compound & space group & method & hole effective mass along [001] [m₀] \\
\hline
Cs$_{3}$O$_{2}$PaSe$_{2}$ & Imm2 & ML-r²SCAN+rVV10 & 4.3 \\